These calculated values have been blurred a little, so none is exact

Crystal; Case; Functional; Result
baddeleyite-type HfO2; one Y atom in place of a host Hf atom as a nearest neighbour of La on the Hf sublattice; approximate HSE06; binding energy of the pair in charge state -2 0.11 eV
4H-SiC; Mg_Si-P_Si pair; approximate HSE06; thermodynamic +1/0 level above the valence band 0.29 eV